Estimated by a model fitted to DFT

## cubic CeO₂, complex formed by a vanadium interstitial and cadmium substituting for cerium
estimated DFT-HSE06 results
binding energy E_b (Cd_{Ce}²⁻ + vanadiumᵢ⁴⁺ ⇌ (Cd_{Ce}–vanadiumᵢ)²⁺, energy cost of separating the pair): 2.18 eV

## α-Al₂O₃, W_{Al}–Be_{Al}
ML-predicted DFT-HSE06 results
binding energy E_b (Be_{Al}¹⁻ + W_{Al}¹⁻ ⇌ (Be_{Al}–W_{Al})²⁻, energy cost of separating the pair): -0.23 eV

## β-Ga₂O₃, Re_{Ga}–F_{O}
ML-DFT-HSE06 results
remark: shallow levels aren't counted
(1+/2+) defect level above the top of the valence band: 3.05 eV

## S₂W (No. 194), copper diffusing interstitially, bulk 2H, 2+ charge state
estimated DFT-HSE06 results
migration barrier: 0.58 eV